- largely disordered SrZr on an a-ZrO2 substrate: ML-DFT-r2SCAN (remark: a learned potential made the glass) W_sep (unrelaxed) 3.89 J/m2
- amorphous B43Ti34W23 oxide: ML-r2SCAN+rVV10 (remark: a learned potential made the glass) formation energy per atom -2.65 eV per atom
- amorphous As50Se11Ge9S30: ML-r2SCAN+D3 (remark: a learned potential made the glass) predicted electronic band gap ignoring tail states 1.67 eV
- Cr(110)/BeAl2O4(101) interface: ML-r2SCAN+rVV10 with HSE06 band edges E_c − E_F at the interface 4.01 eV
- Ag4 F12 Rb3 in Im-3m: ML-DFT-r2SCAN formation energy -1.95 eV per atom
- Na3Ca2BiO6 in Fddd, (100) surface, from the bulk band edges: ML-DFT-HSE06 ionization potential (IP) 5.87 eV
- ScPd3 on CdTe(110): ML-r2SCAN with HSE06 band edges (remark: this method failed a lab check) E_c − E_F at the interface 0.06 eV
- C11H6ClN4O3W in P-1: ML-DFT-HSE06 predicted bandgap energy 2.23 eV
- In0.5Al0.5P/GaAs0.625P0.375 on GaAs(001): ML-HSE06 with spin–orbit coupling (remark: this method failed a lab check) VBO (In0.5Al0.5P relative to GaAs0.625P0.375) -0.66 eV
- CdGa2B2SnP6 in I-42d: ML-r2SCAN+rVV10 bulk elastic modulus 99 GPa
- interface between MgAg and AlGaN2(10-10): ML-DFT-r2SCAN γ_int 0.99 J/m2
- Al2 Ga9 La1 in I41/amd: ML-DFT (LDA) bulk elastic modulus 75 GPa
- Pt(111)/Li-terminated LiAlO2(101) interface: ML-r2SCAN+rVV10 (remark: this method failed a lab check) interfacial work of separation 0.82 J/m2
- sodium perchlorate (NaClO4) in Cmcm: ML-HSE06 with spin-orbit coupling where it matters, over all directions m_e* 0.59 m0
- Ca2 Ga3 Pd4 Sb1 in P1: ML-DFT-r2SCAN free-carrier plasma frequency 4.03 eV
- HfCa on an a-ZrO2 substrate: ML-DFT-r2SCAN (remark: a learned potential made the glass; this method failed a lab check) WF_eff 3.56 eV